1. indium antimonide (InSb) (P6₃mc, No. 186), Al replacing In: an ML model of the study of a defect (r2SCAN+rVV10, against HSE06's band edges) (remark: further charges may be stable) defect formation energy for a midgap Fermi level, minimized over the allowed atomic chemical potentials 0.03 eV
2. In4Ga3Cu8BiTe16 (C2/c), interstitial H, in the growth that favours it most: ML-r2SCAN+rVV10 with HSE06 band edges (remark: further charges may be stable) defect formation energy with E_F halfway between the VBM and CBM 1.55 eV